Every entry in this file is a machine-learned estimate of what the listed functional would return, not a calculated or measured result. Some random noise has been added.

When a defect pair in SiGe, ordered as zinc blende (the real alloy is random) with one Cu atom in an interstitial position next to one C atom in place of a host Si atom is treated with ML-HSE06, the binding energy (drop in energy from two distant neutral defects to one neutral pair) is -0.3 eV.
The ML-HSE06 defect binding energy (pair and separate parts all uncharged, positive means bound) for substitutional Co on the Si site and B substituting for Si in adjacent positions in the Si lattice is 0.0 eV.
For Mo at an interstitial site held at a single Sb3V defect in Si (Fd-3m) (remark: all defects neutral), ML-HSE06 gives the incremental interstitial binding energy as about 1.85 eV.
Property: binding energy; system: a defect pair in silicon with substitutional Ba next to one S atom in place of a host Si atom (remark: all defects neutral); ML-HSE06 value: 2.91 eV.
Density functional theory with ML-HSE06 puts the neutral-pair binding energy for Co substituting for Si and Pd at an interstitial site on neighbouring sites in silicon at 1.8 eV.
In the ML-HSE06 description of the first-neighbour pair formed by Se occupying one Si site and an extra Co atom between lattice sites in silicon, the pair binding strength (energy by which the neutral pair lies below its separate neutral constituents) is 0.7 eV.
The pair dissociation energy (energy needed to split the neutral pair into isolated neutral defects) obtained with ML-HSE06 for Fe substituting for Ge and one O atom in place of a host Ge atom in adjacent positions in the Ge (Fd-3m) lattice is 1.7 eV.
For Mo on the Ge sublattice and Cd substituting for Ge on neighbouring sites in Ge (Fd-3m) (remark: all defects neutral), ML-HSE06 gives the pairwise binding energy as -0.1 eV.
What does ML-HSE06 give for the binding energy of In at a site normally held by Ge paired with Re at a site normally held by Ge at nearest-neighbour distance in SiGe, ordered as zinc blende (the real alloy is random) (remark: all defects neutral)? 0.2 eV.
Modelling one vanadium atom in an interstitial position trapped by a cluster of two Se substituted next to a vacancy in silicon with ML-HSE06, one finds that the attachment energy (one extra neutral interstitial joining a neutral cluster, positive if bound) is 1.86 eV.
The ML-HSE06 prediction for the defect-defect binding energy of one Pd atom in an interstitial position with a substitutional Hf atom as its nearest neighbour in Ge (remark: all defects neutral) is about 0.79 eV.
[ML-HSE06] The neutral-state binding energy for Co at an interstitial site and a single Zn atom replacing Si in adjacent positions in the SiGe (F-43m) lattice is about 1.9 eV.
We report the ML-HSE06 defect binding energy (pair and separate parts all uncharged, positive means bound) for the 1NN complex of a substitutional S atom with Ta at an interstitial site in germanium as about 2.3 eV.
Next is the nearest-neighbour configuration of a single Nb atom replacing Si and the N_i defect in silicon, where ML-HSE06 puts the binding energy (neutral pair relative to its separate neutral parts, positive if bound) at 2.52 eV.
